cubic MgZr2CuF12 (#225)
functional: ML-r2SCAN+U shifted to the HSE06 gap
maximum theoretical PV efficiency for a 0.5-micrometer-thick absorber (direct absorption only): 0 %

monoclinic BaLaAgO3 (#11)
functional: ML-r2SCAN+rVV10 shifted to the HSE06 gap
maximum theoretical PV efficiency for a 0.5-micrometer-thick absorber (direct absorption only): 0 %

monoclinic Mg2ZnP2 (#11)
functional: ML-r2SCAN shifted to the HSE06 gap
maximum theoretical PV efficiency for a 0.5-micrometer-thick absorber (direct absorption only): 12 %

Sr3SeS2O12 (C2/c)
functional: ML-r2SCAN shifted to the HSE06 gap
maximum theoretical PV efficiency for a 0.5-micrometer-thick absorber (direct absorption only): 0 %

orthorhombic BaLaLiSe2S (#63)
functional: ML-r2SCAN+rVV10 shifted to the HSE06 gap
maximum theoretical PV efficiency for a 0.5-micrometer-thick absorber (direct absorption only): 3 %

monoclinic CsH2AsO4 (#11)
functional: ML-r2SCAN shifted to the HSE06 gap
maximum theoretical PV efficiency for a 0.5-micrometer-thick absorber (direct absorption only): 0 %

triclinic V6P6O23 (#2)
functional: ML-r2SCAN+U shifted to the HSE06 gap
maximum theoretical PV efficiency for a 0.5-micrometer-thick absorber (direct absorption only): 20 %

monoclinic Cs4KBe8Ag3F24 (#15)
functional: ML-r2SCAN shifted to the HSE06 gap
maximum theoretical PV efficiency for a 0.5-micrometer-thick absorber (direct absorption only): 0 %